{"compound": "Al7TlP8S32", "space_group": "P-4, No. 81", "method": "ML-HSE06+D3", "density [g/cm³]": 2.61}